Learned estimates of DFT results for known or invented materials (not simulated directly):

When the (001) surface of monoclinic Zn8Cu7BiO12 (#9) is calculated with ML-r²SCAN, the surface energy γ is 0.71 J m-2.
When the half-Heusler niobium iron antimonide (110)/trigonal BaMg2Bi2(0001) heterointerface, coincidence cell 2 is calculated with ML-r2SCAN+rVV10 with HSE06 band edges, the VBO (NbFeSb − BaMg2Bi2) is -0.28 eV.
We ran ML-r²SCAN on LiBa3NbO6 (R-3c) and found that its heat of formation is -2.96 eV/atom.
When bilayer RhSe is calculated with ML-r2SCAN+rVV10 (remark: this method failed a lab check), the W_sep is 0.541 J m-2.
When the (20-21) surface of trigonal La2AlWN5 (#156) is calculated with ML-r2SCAN+rVV10, the IP is 3.99 eV.
When rhombohedral Ni4HfN4 (#166) is calculated with ML-LDA, the G is 73 GPa.
When rhombohedral Ba8Mg8TlAg7S24 (#166) is calculated with ML-HSE06, the estimated energy gap is 0.00 eV.
When the Hf5Sn3–gallium nitride (10-10) interface is calculated with ML-r2SCAN with HSE06 band edges (remark: this method failed a lab check), the electron Schottky barrier is 0.62 eV.